Machine-learning estimates, not calculations

Calculations on Be substituting for Zr complexed with Ge substituting for Zr (Be_Zr–Ge_Zr) in monoclinic ZrO2 (No. 14) with surrogate HSE06 hybrid DFT (remark: shallow levels aren't counted) yield an Ec − ε(−2/−4) of 1.2 eV.

With estimated HSE06 hybrid DFT, we obtain for Be substituting for Al complexed with S substituting for O (Be_Al–S_O) in α-Al2O3 (No. 167) (remark: shallow levels aren't counted) an Ec − ε(0/−1) of 5.68 eV.